Estimated by a model fitted to DFT

- Pm-3m HoTl(111) on P63/mmc Ti(10-10): ML-predicted r2SCAN+rVV10 ideal work of separation (W_sep) 2.95 J m-2
- HfGe₂(010) [Cmcm]/La₂Zr₂O₇(110) [Fd-3m] stack: ML-predicted r2SCAN+rVV10 (remark: this method failed a lab check: work of separation) ideal work of separation (W_sep) 1.59 J m-2
- Ta₂GaC(0001) [P6₃/mmc]/Ca₂PI(0001) [R-3m] stack: ML-predicted r2SCAN+rVV10 (remark: this method failed a lab check: work of separation) ideal work of separation (W_sep) 0.64 J m-2
- SrSe(100) [Fm-3m]/Bi₂GeTe₄(0001) [R-3m] stack: ML-predicted r2SCAN+rVV10 ideal work of separation (W_sep) 0.3 J m-2